Machine-learning estimates, not calculations

crystal	space group	system	functional	result
diamond cubic silicon	#227	Ag_Si-N_i associate	ML-estimated HSE06	binding energy Eb (Ag_Si′ + N_i^{×} ⇌ (Ag_Si-N_i)′, energy cost of separating the pair) 1.47 eV
SiC (silicon carbide)	#216	interstitial titanium diffusion, 3C, neutral charge state	ML-HSE06	migration barrier 2.08 eV
wurtzite ZnO	P63mc	B on Zn's site next to In on Zn's site	ML-predicted HSE06	binding energy Eb (p-type limit, EF = Ev, energy cost of separating the pair) -0.36 eV
GeO2	P42/mnm	Mo migration by the vacancy mechanism, rutile, on Ge's site, paired with a vacancy of Ge, charge -2	ML-estimated r²SCAN	migration barrier 3.26 eV